Properties predicted by machine learning for materials that may not exist (not simulated directly).

* Y2Te3 [No. 70]: ML-r2SCAN+rVV10 mean electron effective mass 0.37 electron masses